Surrogate-model predictions

Within estimated r2SCAN+rVV10, the Fm$\bar{3}$m Co$_2$FeSi (100)/C2/m Al$_2$O$_3$ (100) interface (remark: this method failed a lab check: work of separation) is found to have a work per unit area to separate the interface into two free surfaces of 1.1 J m-2.
the P6$_3$/mmc Ru (0001)/P6$_3$/mmc TaS$_2$ (0001) interface was studied in estimated r2SCAN+rVV10, where its work per unit area to separate the interface into two free surfaces equals 2.4 J m-2.
P63/mmc Dy(10-10) on F-43m BN(100) was studied in estimated r2SCAN+rVV10 (remark: this method failed a lab check: work of separation), where its work per unit area to separate the interface into two free surfaces equals 4.1 J m-2.
Within estimated r2SCAN+rVV10, Pm-3m BaSnO3(100) on Fm-3m NiO(100) is found to have a work per unit area to separate the interface into two free surfaces of 2.7 J m-2.
Within estimated r2SCAN+rVV10, the I$\bar{4}$3d Sc$_4$C$_3$ (100)/Fm$\bar{3}$m NaF (100) interface is found to have a work per unit area to separate the interface into two free surfaces of 0.9 J m-2.
the R$\bar{3}$m MgB$_9$N (10$\bar{1}$1)/P6$_3$mc ZnO (10$\bar{1}$0) interface was studied in estimated r2SCAN+rVV10, where its work per unit area to separate the interface into two free surfaces equals 2.5 J m-2.
Within estimated r2SCAN+rVV10, the Fm$\bar{3}$m YH$_2$ (111)/Pnnm CuSe$_2$ (010) interface is found to have a work per unit area to separate the interface into two free surfaces of 2.5 J m-2.
Within estimated r2SCAN+rVV10, P63/mmc Zn(0001) on Cmcm ZrTe5(010) is found to have a work per unit area to separate the interface into two free surfaces of 0.3 J m-2.
Pm-3m Ti3AlN(110) on Pn-3m Ag2O(110) was studied in estimated r2SCAN+rVV10 (remark: this method failed a lab check: work of separation), where its work per unit area to separate the interface into two free surfaces equals 6.1 J m-2.
Within estimated r2SCAN+rVV10, the P$\bar{3}$m1 MgBr$_2$ (0001)/Pmn2$_1$ Ag$_3$PS$_4$ (010) interface is found to have a work per unit area to separate the interface into two free surfaces of 0.2 J m-2.
Within estimated r2SCAN+rVV10, the P2$_1$/m HfSe$_3$ (001)/Cc Cu$_2$GeS$_3$ (010) interface is found to have a work per unit area to separate the interface into two free surfaces of 0.4 J m-2.
Within estimated r2SCAN+rVV10, P4/mmm CoPt(001) on I4/mcm CoSn2(110) is found to have a work per unit area to separate the interface into two free surfaces of 3.2 J m-2.
Within estimated r2SCAN+rVV10, the R$\bar{3}$c LaCuO$_3$ (10$\bar{1}$4)/P4/mmm MnIr (112) interface is found to have a work per unit area to separate the interface into two free surfaces of 3.5 J m-2.
Within estimated r2SCAN+rVV10, the Pmc2$_1$ ScAlN$_2$ (110) [wurtzite (10-10)]/P$\bar{3}$1m Li$_2$ZrF$_6$ (10$\bar{1}$0) interface is found to have a work per unit area to separate the interface into two free surfaces of 1.2 J m-2.
the HfGeO$_4$ (112)–Os (0001) interface was studied in estimated r2SCAN+rVV10 (remark: this method failed a lab check: a work of adhesion's change between two substrates), where its reversible work per unit area to separate the interface into two free surfaces equals 2 J m-2.
Within estimated r2SCAN+rVV10, R-3m PdCoO2(0001) on Pm-3m CuAu3(111) is found to have a work per unit area to separate the interface into two free surfaces of 3.8 J m-2.